Estimates for ideal, clean interfaces

Pm-3m SrMg(110) on C2/m Nb2Se(001) / ML-r2SCAN+rVV10 / work of separation 1.29 J/m²
orthorhombic NiSi(001) with a CrB-type TaB(010) overlayer / ML-r2SCAN+rVV10 / work of separation 4.55 J/m²